crystal	symmetry	method	result
ordered BeSe$_{0.5}$S$_{0.5}$	I$\bar{4}$2d	ML-HSE06	electronic dielectric constant 5.25
O7 Se2 Sr1	Pmna	ML-HSE06	electronic dielectric constant 2.42
SrAlRhO$_4$ (strontium aluminum rhodium oxide)	Imma	ML-r2SCAN	r2SCAN electronic dielectric constant 4.56
CoGeF6	R-3	ML-HSE06	electronic dielectric constant 2.20
Ba1 Ca1 Hf2 O14 Ti1 Zr3	F$\bar{4}$3m	ML-r2SCAN	r2SCAN electronic dielectric constant 4.87
CdGaAlSe$_4$ (cadmium gallium aluminum selenide)	I$\bar{4}$	ML-HSE06	electronic dielectric constant 5.89
K2NaScF6	Fm-3m	ML-HSE06	electronic dielectric constant 1.97
NaInTe$_2$ (sodium indium telluride)	I$\bar{4}$2d	ML-r2SCAN	electronic dielectric constant 5.71
MnTiF6	Fm-3m	ML-HSE06	electronic dielectric constant 2.23
AgBiS$_2$ (silver bismuth sulfide)	P3$_1$21	ML-r2SCAN	r2SCAN electronic dielectric constant 12.3
Li3(CO3)F	R-3c	ML-r2SCAN	electronic dielectric constant 2.16
Ra$_6$Hf$_5$TiO$_{18}$ (radium hafnium titanium oxide)	C2/m	ML-r2SCAN	electronic dielectric constant 4.69
Dy$_2$Ti$_2$O$_7$ (dysprosium titanium oxide)	P4$_1$2$_1$2	ML-r2SCAN and HSE06	electronic dielectric constant 4.52
Ag1 C2 La1 O6	C2/c	ML-r2SCAN	electronic dielectric constant 3.13
CsTmCdSe$_3$ (cesium thulium cadmium selenide)	P2/m	ML-r2SCAN and r2SCAN+rVV10	electronic dielectric constant 5.10
K$_3$ErV$_2$O$_8$ (potassium erbium vanadium oxide)	P$\bar{3}$m1	ML-r2SCAN	electronic dielectric constant 3.17
Ba2Zn2ClF7	P21/m	ML-HSE06, on the structure from r2SCAN	ε$_∞$ (HSE06) 2.49
BeF$_2$ (beryllium fluoride)	P3$_1$21	ML-r2SCAN0	electronic dielectric constant 1.86
Cr1 Eu1 O6 Te1	P$\bar{3}$1c	ML-HSE06	electronic dielectric constant 4.08
As4 Co2 O14 Sr1	P$\bar{1}$	ML-r2SCAN+U and HSE06	electronic dielectric constant 3.51
Ge5 N10 O6 Re4 Zn3	Cm	ML-HSE06	electronic dielectric constant 6.28
CdCrTi(PS4)3	R3c	ML-HSE06	electronic dielectric constant 5.80
Ba$_2$CuUO$_6$ (barium copper uranium oxide)	I4/m	ML-r2SCAN+U and HSE06	electronic dielectric constant 4.39
Ge3 O25 Ra15 Ti2	I4/mcm	ML-r2SCAN	r2SCAN electronic dielectric constant 3.94
rhombohedral DyOF	-	ML-r2SCAN	electronic dielectric constant 3.28
CoFeO$_3$ (cobalt iron oxide)	R$\bar{3}$	ML-HSE06	electronic dielectric constant 6.53
Br2 S2 W1	Pmc2$_1$	ML-HSE06	electronic dielectric constant 5.39
Ba2 Mo2 Se12 Sr1 Ta4	I$\bar{4}$	ML-HSE06	electronic dielectric constant 10.0
Ac2O2(SO4)	C2/c	ML-HSE06	electronic dielectric constant 3.31
RbVI$_3$ (rubidium vanadium iodide)	P6$_3$/mmc	ML-HSE06	electronic dielectric constant 3.75
Ba$_2$YNbO$_6$ (barium yttrium niobium oxide)	I$\bar{4}$2m	ML-HSE06	electronic dielectric constant 4.19
BaCr(BO3)2	P-1	ML-r2SCAN+U and HSE06	electronic dielectric constant 4.22